Machine-learned estimates follow: all values approximate what the named method would give, and none is a calculation or measurement. Some random noise has been added.

For Pb(001) deposited over Mg at an areal density of 11.1 nm^-2 on RuSi(110) (caesium chloride structure) (remark: this method has passed no lab check, and failed one on pairs that react), we find the surrogate r2SCAN+rVV10 work of separation (relaxed, with the impurity staying on whichever surface gives the lower energy) to be 1.6 J/m².
The work of separation after relaxation that surrogate r2SCAN assigns to the Cr(110)/NiGe(210) (MnP structure) interface after the addition of 11.0 B atoms per square nanometre (remark: not checked against measurements) is 2.5 J/m2.
Estimated film-substrate work of separation (including relaxation, with the impurity remaining on the surface where it is more stable) for Ta(110) on δ-MoN-type MoN(10-10) with 3.1 H atoms per square nanometre where the two meet (remark: not checked against measurements) (surrogate r2SCAN): about 3.20 J/m².
The film-substrate work of separation (including relaxation, with the impurity remaining on the surface where it is more stable) that surrogate r2SCAN assigns to the In(101)-on-C-ended tungsten carbide-type WC(0001) interface carrying S at 4.6 atoms per nm² (remark: not checked against measurements) is 1.63 J/m².
Question: For baddeleyite-type ZrO2(-111) coated with Ag(111), with B at a dose of 3.8e14 cm^-2 at the boundary (remark: this method failed a lab check: a work of adhesion's change between two substrates), what is the work of separation after relaxation in surrogate r2SCAN+rVV10? Answer: 0.75 J/m2.
With surrogate r2SCAN, the interfacial work of separation (both surfaces relaxed, impurity retained by the one that binds it more strongly) for an interface holding 10.4 atoms of S per square nanometre between Ag(001) and olivine-type BeAl2O4(100) (remark: not checked against measurements) is 0.50 J/m2.
Evaluating the work of adhesion (energy per area to part the interface into relaxed surfaces, leaving the impurity where the energy is lower) for Ru(0001) on TaB(111) (CrB structure) with an amount of B equivalent to 0.60 ML where the two meet (remark: this method has passed no lab check, and failed one on pairs that react) with surrogate r2SCAN+rVV10 gives 5.1 J/m2.
Based on surrogate r2SCAN+rVV10, the relaxed work of separation for Os(0001) bonded to TaN(10-11) (ε-TaN structure) with Mg at a dose of 1.2e15 cm^-2 in between (remark: this method has passed no lab check, and failed one on pairs that react) is estimated at about 2.9 J/m2.
We report the surrogate r2SCAN+rVV10 impurity-modified work of separation for Ni(111)/RuO2(110) (rutile structure) with 8.9 atoms of B per square nanometre between film and substrate (remark: this method has passed no lab check, and failed one on pairs that react) as about 3.6 J/m².
Next is the Ni(111)/spinel-type ZnAl2O4(001) junction incorporating C at 3.8 atoms per nm² (remark: this method failed a lab check: a work of adhesion's change between two substrates), where surrogate r2SCAN+rVV10 puts the work of adhesion (energy per area to part the interface into relaxed surfaces, leaving the impurity where the energy is lower) at 1.5 J/m2.
Property: relaxed interfacial work of separation; system: the interface between Pd(001) and O-ended delafossite-type PtCoO2(0001) containing a sheet density of 1.1e15 O atoms per cm² (remark: not checked against measurements); surrogate r2SCAN value: 0.2 J/m2.
Note that the surrogate r2SCAN+rVV10 relaxed separation work for Sn(100) deposited over 7.3e14 Cl atoms per square centimetre on rock salt-type ZrN(110) (remark: this method has passed no lab check, and failed one on pairs that react) is 0.3 J/m².
